Estimated by a model fitted to DFT

compound	system	theory	result
bixbyite In2O3	As on In's site next to C on In's site	ML-estimated HSE06	pair binding energy for a Fermi level at the conduction band's bottom 1.32 eV
MgO	interstitial As atoms in charge state 0, rock-salt	estimated HSE06	migration barrier 0.63 eV